Approximate values: calculated results with some random noise added.

Note that the approximate hybrid DFT (HSE06) dopant segregation energy (interface minus Si bulk) for substitutional Sn on Ge or Si sites at the Ge/Si(111) interface (1.95×10¹⁴ cm⁻²) is about -0.1 eV.
For C_As at the In₀.₅Al₀.₅As/In₀.₅Ga₀.₅As(001) interface (1.44×10¹⁴ cm⁻²), the E(solute at interface) − E(solute in bulk In₀.₅Al₀.₅As) at the approximate DFT (r2SCAN) level of theory is about -0.01 eV.
Question: For Pb substituting for Ge or Si at the Si/Si₀.₇₅Ge₀.₂₅(001) interface (1.66×10¹⁴ cm⁻²) (remark: the alloy is an ordered stand-in), what is the E(solute at interface) − E(solute in bulk Si₀.₇₅Ge₀.₂₅) in approximate DFT (r2SCAN)? Answer: about -0.05 eV.
Modelling interfacial Na_i in Si₀.₇₅Ge₀.₂₅/Si(110) (0.6×10¹⁴ cm⁻²) (remark: the alloy is an ordered stand-in) with approximate DFT (r2SCAN), one finds that the dopant segregation energy (interface minus Si bulk) is -0.11 eV.
For Sn substituting for Al or Ga at the AlN/GaN(0001) interface (0.71×10¹⁴ cm⁻²), the E(solute at interface) − E(solute in bulk AlN) at the approximate DFT (r2SCAN) level of theory is -0.13 eV.
The approximate DFT (r2SCAN) result for the dopant segregation energy (interface minus Si bulk) of interfacial Cu_i in Si₀.₅Ge₀.₅/Si(111) (1.95×10¹⁴ cm⁻²) (remark: another sort of site lies lower; the alloy is an ordered stand-in) is about 0.01 eV.
Q: What is the approximate DFT (r2SCAN) dopant segregation energy (interface minus Si bulk) for B_Si at the GaP/Si(001) heterointerface (1.69×10¹⁴ cm⁻²)? A: -0.21 eV.
According to approximate hybrid DFT (HSE06), the E(solute at interface) − E(solute in bulk Si₀.₇₅Ge₀.₂₅) for Bi_Ge or Bi_Si at the Si₀.₇₅Ge₀.₂₅/Si(110) interface (1.19×10¹⁴ cm⁻²) (remark: the alloy is an ordered stand-in) equals 0.0 eV.
In the approximate DFT (r2SCAN) description of interstitial F at the In₀.₅Ga₀.₅As/InP(001) interface (1.43×10¹⁴ cm⁻²), the E(solute at interface) − E(solute in bulk InP) is about -0.20 eV.
Within approximate hybrid DFT (HSE06), the E(solute at interface) − E(solute in bulk AlAs) for Mn substituting for Al or Ga at the AlAs/GaAs(001) interface (1.56×10¹⁴ cm⁻²) comes to about -0.09 eV.
The approximate DFT (r2SCAN) value of the E(solute at interface) − E(solute in bulk In₀.₅Ga₀.₅As) for interstitial Cu at the In₀.₅Ga₀.₅As/InP(001) interface (1.43×10¹⁴ cm⁻²) is -0.07 eV.
In the case of N_P at the In₀.₅Al₀.₅P/In₀.₅Ga₀.₅P(001) interface (1.55×10¹⁴ cm⁻²), the E(solute at interface) − E(solute in bulk In₀.₅Ga₀.₅P) from approximate hybrid DFT (HSE06) is about -0.51 eV.
